Values estimated by a neural network for materials that may not exist (not first-principles results):

With ML-r2SCAN with hybrid band edges, we obtain for a Hf$_{0.8}$Ge$_{0.2}$O$_{1.2}$/1L MoS$_{2}$ gate stack (remark: a learned potential made the glass; this method failed a lab check) a conduction band discontinuity (barrier for electrons) of 2.20 eV.
With ML-r2SCAN with hybrid band edges, we obtain for an Y$_{0.6}$Er$_{0.4}$O$_{1.5}$/4H-SiC gate stack (remark: a learned potential made the glass; this method failed a lab check; 4f levels left out) a conduction band discontinuity (barrier for electrons) of -0.13 eV.
Calculations on amorphous Lu0.8Ti0.2O1.6 on InSb with ML-r2SCAN with hybrid band edges (remark: a learned potential made the glass; this method failed a lab check) yield a conduction band discontinuity (barrier for electrons) of 2.99 eV.
Calculations on amorphous Si0.9Nb0.1O2.05 on monolayer MoS2 with ML-r2SCAN with hybrid band edges (remark: a learned potential made the glass; this method failed a lab check) yield a conduction band discontinuity (barrier for electrons) of 2.27 eV.
Calculations on amorphous Lu2O3 on GaAs with ML-r2SCAN with hybrid band edges (remark: a learned potential made the glass; this method failed a lab check) yield a conduction band discontinuity (barrier for electrons) of 1.81 eV.
With ML-r2SCAN with hybrid band edges, we obtain for amorphous La1O1.09N0.27 on Si (remark: a learned potential made the glass; this method failed a lab check) a conduction band discontinuity (barrier for electrons) of 0.97 eV.
Calculations on an Al$_{0.5}$P$_{0.5}$O$_{1.22}$N$_{0.52}$/1L WS$_{2}$ gate stack with ML-r2SCAN with hybrid band edges (remark: a learned potential made the glass; this method failed a lab check) yield a conduction band discontinuity (barrier for electrons) of 2.17 eV.
Calculations on amorphous Sr0.8Zr0.2O1.2 on Si with ML-r2SCAN with hybrid band edges (remark: a learned potential made the glass; this method failed a lab check) yield a conduction band discontinuity (barrier for electrons) of 1.11 eV.
Calculations on an AlScO$_{3}$/Si gate stack with ML-r2SCAN with hybrid band edges (remark: a learned potential made the glass; this method failed a lab check) yield a conduction band discontinuity (barrier for electrons) of 1.68 eV.
Calculations on amorphous Ti0.6Sc0.4O1.8 on GaN with ML-r2SCAN with hybrid band edges (remark: a learned potential made the glass; this method failed a lab check) yield a conduction band discontinuity (barrier for electrons) of 0.90 eV.
Calculations on an Al$_{0.8}$Fe$_{0.2}$O$_{1.5}$/GaN gate stack with ML-r2SCAN with hybrid band edges (remark: a learned potential made the glass; this method failed a lab check) yield a conduction band discontinuity (barrier for electrons) of 2.14 eV.
With ML-r2SCAN with hybrid band edges, we obtain for an Al$_{0.9}$Ti$_{0.1}$O$_{1.55}$/4H-SiC gate stack (remark: a learned potential made the glass; this method failed a lab check) a conduction band discontinuity (barrier for electrons) of 0.72 eV.